Estimates for ideal, clean interfaces

surrogate r²SCAN+rVV10 gives the TiB(101)/Ta₂Si(101) interface a work of separation of 4.79 J m-2. surrogate r²SCAN+rVV10 gives the ZrSi₂(021)/Tb(101̄1) interface a work of separation of 3 J m-2.